Estimates for ideal, clean interfaces

Pna21 CdP2(100) on Cm AlGa3N4(010) [wurtzite (11-20)] was studied in surrogate r2SCAN+rVV10, where its work per unit area to separate the interface into two free surfaces equals 1 J/m².
Within surrogate r2SCAN+rVV10, Pb₃O₄ (110) (Pbam) with a Co (110) (Fm3̄m) overlayer (remark: this method failed a lab check: work of separation) is found to have a work per unit area to separate the interface into two free surfaces of 2 J/m².
Within surrogate r2SCAN+rVV10, CaCN₂ (112̄0) (R3̄m) with a TaGe₂ (0001) (P6₂22) overlayer (remark: this method failed a lab check: work of separation) is found to have a work per unit area to separate the interface into two free surfaces of 1.3 J/m².
FeNi₃ (110) (Pm3̄m) with an YB₂ (112̄0) (P6/mmm) overlayer was studied in surrogate r2SCAN+rVV10, where its work per unit area to separate the interface into two free surfaces equals 3.1 J/m².
NiAl (110) (Pm3̄m) with an YZn (100) (Pm3̄m) overlayer was studied in surrogate r2SCAN+rVV10, where its work per unit area to separate the interface into two free surfaces equals 2.8 J/m².
Os (0001)/Al₂O₃ (100) (β-gallia structure) was studied in surrogate r2SCAN+rVV10 (remark: this method failed a lab check: a work of adhesion's change between two substrates), where its reversible work per unit area to separate the interface into two free surfaces equals 0.7 J/m².
P4/mmm TaRu(101) on Pnma PtSi(011) was studied in surrogate r2SCAN+rVV10, where its work per unit area to separate the interface into two free surfaces equals 3.5 J/m².
Within surrogate r2SCAN+rVV10, Sr₄P₂O (110) (I4/mmm) with a Pd₁₃Te₃ (100) (Fd3̄m) overlayer (remark: this method failed a lab check: work of separation) is found to have a work per unit area to separate the interface into two free surfaces of 1.7 J/m².
Y₅Si₃ (0001) (P6₃/mcm) with a Li (110) (Im3̄m) overlayer was studied in surrogate r2SCAN+rVV10, where its work per unit area to separate the interface into two free surfaces equals 1.5 J/m².
Within surrogate r2SCAN+rVV10, Ti (0001) (P6₃/mmc) with a Sn (110) (I4₁/amd) overlayer is found to have a work per unit area to separate the interface into two free surfaces of 2.9 J/m².
Within surrogate r2SCAN+rVV10, Li (110) (Im3̄m) with a FeB (110) (Pnma) overlayer is found to have a work per unit area to separate the interface into two free surfaces of 2 J/m².
Within surrogate r2SCAN+rVV10, TaO₂ (110) (P4₂/mnm) with a LuMg (100) (Pm3̄m) overlayer is found to have a work per unit area to separate the interface into two free surfaces of 2.9 J/m².
RuP₂ (010) (Pnnm) with a Ni₃Ge (111) (Pm3̄m) overlayer was studied in surrogate r2SCAN+rVV10 (remark: this method failed a lab check: work of separation), where its work per unit area to separate the interface into two free surfaces equals 3.1 J/m².
ZrSi₂ (001) (Cmcm) with a Sn (110) (I4₁/amd) overlayer was studied in surrogate r2SCAN+rVV10, where its work per unit area to separate the interface into two free surfaces equals 1.6 J/m².
CaZn₂As₂ (101̄1) (P3̄m1) with a RuSi (110) (P2₁3) overlayer was studied in surrogate r2SCAN+rVV10, where its work per unit area to separate the interface into two free surfaces equals 1.4 J/m².
Within surrogate r2SCAN+rVV10, CaCrO₄ (101) (I4₁/amd) with a Cu₆Sn₅ (100) (C2/c) overlayer (remark: this method failed a lab check: work of separation) is found to have a work per unit area to separate the interface into two free surfaces of 0.8 J/m².
LaN (100) (Fm3̄m) with a GdScO₃ (100) (Pnma) overlayer was studied in surrogate r2SCAN+rVV10, where its work per unit area to separate the interface into two free surfaces equals 1 J/m².
Im-3m V(100) on R-3m PdCoO2(0001) was studied in surrogate r2SCAN+rVV10, where its work per unit area to separate the interface into two free surfaces equals 5.5 J/m².
ZrNi₃ (101̄0) (P6₃/mmc) with a TiGa₃ (112) (I4/mmm) overlayer was studied in surrogate r2SCAN+rVV10, where its work per unit area to separate the interface into two free surfaces equals 3.8 J/m².
HfSe₃ (001) (P2₁/m) with a Ho₂O₃ (110) (Ia3̄) overlayer was studied in surrogate r2SCAN+rVV10, where its work per unit area to separate the interface into two free surfaces equals 0.5 J/m².
Within surrogate r2SCAN+rVV10, Fm-3m Li2S(111) on R-3m CuInO2(01-12) is found to have a work per unit area to separate the interface into two free surfaces of 0.9 J/m².
Fm-3m PaAs(100) on P63/mmc PdTe(10-11) was studied in surrogate r2SCAN+rVV10, where its work per unit area to separate the interface into two free surfaces equals 1.8 J/m².
Within surrogate r2SCAN+rVV10, Pm-3n V3Sb(110) on Fm-3m HfO2(110) (remark: this method failed a lab check: work of separation) is found to have a work per unit area to separate the interface into two free surfaces of 3 J/m².
Bi₃Se₄ (0001) (R3̄m) with a CoSi₂ (111) (Fm3̄m) overlayer was studied in surrogate r2SCAN+rVV10, where its work per unit area to separate the interface into two free surfaces equals 1.2 J/m².
Fm-3m Ir(111) on Pnma ScAlO3(001) was studied in surrogate r2SCAN+rVV10 (remark: this method failed a lab check: work of separation), where its work per unit area to separate the interface into two free surfaces equals 1.8 J/m².
Within surrogate r2SCAN+rVV10, ZrO₂ (100) (P4₂/nmc) with a SrS (100) (Fm3̄m) overlayer is found to have a work per unit area to separate the interface into two free surfaces of 0.7 J/m².
Ca₃SiO (001) (Pnma) with a Fe (110) (Im3̄m) overlayer was studied in surrogate r2SCAN+rVV10 (remark: this method failed a lab check: work of separation), where its work per unit area to separate the interface into two free surfaces equals 1.4 J/m².
HfO₂ (010) (Pbca) with a ZrB₁₂ (100) (Fm3̄m) overlayer was studied in surrogate r2SCAN+rVV10 (remark: this method failed a lab check: work of separation), where its work per unit area to separate the interface into two free surfaces equals 2.8 J/m².
Sr₂Ru₃O₁₀ (100) (C2/m) with a Hf₂Si (101) (I4/mcm) overlayer was studied in surrogate r2SCAN+rVV10, where its work per unit area to separate the interface into two free surfaces equals 3.6 J/m².
Within surrogate r2SCAN+rVV10, Pm-3m PdCu3(111) on P63/mmc MoSe2(0001) (remark: this method failed a lab check: work of separation) is found to have a work per unit area to separate the interface into two free surfaces of 1 J/m².
La₁₀Si₈O₃ (101̄0) (P6/mmm) with a LaMg (111) (Pm3̄m) overlayer was studied in surrogate r2SCAN+rVV10, where its work per unit area to separate the interface into two free surfaces equals 2 J/m².
Os (0001)/Al₂O₃ (011̄2) (corundum structure) was studied in surrogate r2SCAN+rVV10 (remark: this method failed a lab check: a work of adhesion's change between two substrates), where its reversible work per unit area to separate the interface into two free surfaces equals 1.5 J/m².